# Output of a DFT surrogate for materials that may not exist (not first-principles results)

Calculations on the CrB-type NbB(010)/K(110) interface with ML-r2SCAN+rVV10 (remark: this method failed a lab check) yield an ideal work of separation of 0.87 J m-2.